Rough figures, taken from calculations and perturbed at random.

The entry for an In vacancy adjacent to Si replacing In in zinc-blende indium phosphide (F$\bar{4}$3m, cubic) (remark: Si_In–v_In can rearrange into a lower defect) records the approximate r2SCAN meta-GGA (1-/2-) defect level above the top of the valence band as about 0.61 eV.
Approximate r2SCAN meta-GGA predicts the (2+/0) defect level above the top of the valence band for Ga on Cd's site next to Ga on Cd's site in zinc-blende CdTe (F-43m) to be about 0.84 eV.
For C on Al's site next to Zn on Al's site in alpha-Al2O3 (R-3c), the (0/1-) defect level above the top of the valence band at the approximate HSE06 hybrid DFT level of theory is 4.8 eV.
Note on Ti replacing Al adjacent to C replacing N in wurtzite aluminum nitride (P6$_3$mc, hexagonal) (remark: at or just beyond a band edge in HSE06): (1-/2-) defect level above the top of the valence band with approximate r2SCAN meta-GGA is 5.12 eV.
Using approximate HSE06 hybrid DFT, we find that the (1-/3-) defect level above the top of the valence band for Sr replacing Hf adjacent to In replacing Hf in monoclinic hafnium oxide (remark: the host may rearrange around In_Hf–Sr_Hf(-1)) is about 1.75 eV.
In approximate r2SCAN meta-GGA, the (1+/0) defect level above the top of the valence band associated with interstitial H adjacent to substitutional Pd in diamond cubic silicon is 0.2 eV.
Property: (1-/2-) defect level above the top of the valence band; system: Mg replacing Zr adjacent to Ca replacing Zr in monoclinic zirconia (remark: the host may rearrange around Ca_Zr–Mg_Zr(-1); the host may rearrange around Ca_Zr–Mg_Zr(-2)); approximate PBE0 value: 1.3 eV.
[approximate PBE0] The (0/1-) defect level above the top of the valence band for Y replacing Zr adjacent to Al replacing Si in zircon (ZrSiO$_4$) is about 1.1 eV.
The approximate PBE0 data give the (0/2-) defect level above the top of the valence band for Sr replacing Hf adjacent to Si replacing Hf in orthorhombic hafnium oxide (Pca2$_1$, orthorhombic) (remark: the host may rearrange around Si_Hf–Sr_Hf(0)) as about 1.78 eV.
Note that the approximate r2SCAN meta-GGA (1+/0) defect level above the top of the valence band for an O vacancy adjacent to F replacing O in bixbyite scandium oxide is 3.8 eV.
For W replacing In adjacent to Sn replacing Ga in monoclinic IGZO (P2/m, monoclinic, an ordered alloy) (remark: Sn_Ga–W_In(+4) can rearrange into a lower defect; Sn_Ga–W_In(+4) may not be converged; Sn_Ga–W_In(+3) can rearrange into a lower defect), the (4+/3+) defect level above the top of the valence band expected from approximate PBE0 is about 2.3 eV.
